Surrogate-model predictions

| compound | functional | remark | work of separation [J/m²] |
|---|---|---|---|
| P6̄2m Pd₂Si(112̄1) on top of R3̄c Zr₃O(101̄1) | ML-predicted r2SCAN+rVV10 | - | 3.3 |
| I4̄2m Ag₂ZnSnS₄(110) on top of C222₁ BaNb₂O₆(001) | ML-predicted r2SCAN+rVV10 | - | 0.8 |
| P63/mmc Ta2AlC(0001) on Pnma PdSi(101) | ML-predicted r2SCAN+rVV10 | - | 4.1 |
| Fm3̄m NiSi₂(111) on top of I4₁/amd YPO₄(110) | ML-predicted r2SCAN+rVV10 | this method failed a lab check: work of separation | 0.5 |
| P63/mmc BaAgP(0001) on Pnma MgB4(100) | ML-predicted r2SCAN+rVV10 | - | 1.3 |
| Imm2 Cu₂SnTe₃(010) on top of Cmcm BaPd(010) | ML-predicted r2SCAN+rVV10 | - | 1.5 |
| P63/mmc CrSb(10-10) on Fm-3m CaSe(100) | ML-predicted r2SCAN+rVV10 | this method failed a lab check: work of separation | 0.3 |
| I4/mmm TaNi₂(112) on top of I4̄2d CuAlTe₂(110) | ML-predicted r2SCAN+rVV10 | this method failed a lab check: work of separation | 2.4 |
| I4̄3d Cu₁₅Si₄(100) on top of Pnma SrCaGe(100) | ML-predicted r2SCAN+rVV10 | this method failed a lab check: work of separation | 1.7 |
| P2₁/m ZrS₃(001) on top of R3̄m Bi₂Se₃(0001) | ML-predicted r2SCAN+rVV10 | - | 0.3 |
| I4/mmm MoSi₂(110) on top of Pm3̄m MgAu(111) | ML-predicted r2SCAN+rVV10 | - | 2.5 |
| F4̄3m AlP(110) on top of Cmcm InI(001) | ML-predicted r2SCAN+rVV10 | - | 0.5 |
| P4₂/mnm TaO₂(100) on top of Im3̄m Cs(111) | ML-predicted r2SCAN+rVV10 | - | 0.8 |
| Ir(111) on PbF2(111) (fluorite structure) | ML-predicted r2SCAN+rVV10 | this method failed a lab check: a work of adhesion's change between two substrates | 0.9 |
| Pm-3m VIr3(100) on Im-3m W(100) | ML-predicted r2SCAN+rVV10 | - | 6.3 |
| Fd3̄m ScNi₂(111) on top of Pm3̄m YPd₃(110) | ML-predicted r2SCAN+rVV10 | - | 4 |
| Ir(001)/LaB₆(111) stack | ML-predicted r2SCAN+rVV10 | this method has passed no lab check, and failed one on pairs that react | 3.6 |
| Fm3̄m Al(111) on top of I4/mcm Pt₃Ge(101) | ML-predicted r2SCAN+rVV10 | - | 3.6 |
| Ag(001)/YSi(010) stack | ML-predicted r2SCAN+rVV10 | this method has passed no lab check, and failed one on pairs that react | 1.8 |
| Pm3̄n Mo₃Ga(100) on top of Fm3̄m Au(111) | ML-predicted r2SCAN+rVV10 | - | 3.1 |
| P63/mmc Ti3SiC2(0001) on Fm-3m TaN(100) | ML-predicted r2SCAN+rVV10 | - | 3.6 |
| I4/m Nb5Te4(100) on P-4m2 CdZnTe2(112) [zincblende (110)] | ML-predicted r2SCAN+rVV10 | this method failed a lab check: work of separation | 0.2 |
| Fm-3m Ac(111) on P4/mmm NbIr(110) | ML-predicted r2SCAN+rVV10 | - | 3 |
| Mo(110)/Ti₂N(101) stack | ML-predicted r2SCAN+rVV10 | this method has passed no lab check, and failed one on pairs that react | 3.8 |